Estimates for ideal, clean interfaces

| formula | theory | remark | W_sep [J/m²] |
|---|---|---|---|
| fcc Au(110)/cubic K2SnCl6(110) | ML-predicted r2SCAN+rVV10 | this method failed a lab check: work of separation | 0.34 |
| tetragonal BaS3(001)/hexagonal CdS(11-20) | ML-predicted r2SCAN+rVV10 | - | 0.54 |
| tetragonal Hf5Te4(110)/tetragonal TaP(001) | ML-predicted r2SCAN+rVV10 | - | 2.59 |
| rhombohedral Ga2O3(10-11)/orthorhombic BaI2(001) | ML-predicted r2SCAN+rVV10 | - | 0.71 |
| P63/mmc Co(0001) on Fm-3m Au(100) | ML-predicted r2SCAN+rVV10 | - | 3.29 |
| orthorhombic SrZrO3(001)/cubic NaCl(100) | ML-predicted r2SCAN+rVV10 | - | 0.5 |
| fcc Cu(100)/orthorhombic BaI2(001) | ML-predicted r2SCAN+rVV10 | this method failed a lab check: work of separation | 0.65 |
| wurtzite-stannite Cu2MgSiSe4(010)/trigonal SrZn2As2(10-11) | ML-predicted r2SCAN+rVV10 | - | 0.42 |
| orthorhombic Sb2S3(100)/cubic PbTiO3(110) | ML-predicted r2SCAN+rVV10 | - | 0.69 |
| P63/mmc Ti2AlN(0001) on Fm-3m Ar(111) | ML-predicted r2SCAN+rVV10 | this method failed a lab check: work of separation | 0.21 |
| tetragonal Y2BiO2(001)/hexagonal PtSn(10-11) | ML-predicted r2SCAN+rVV10 | - | 2.82 |
| orthorhombic Ir2Si(100)/orthorhombic CuTe(001) | ML-predicted r2SCAN+rVV10 | - | 1.69 |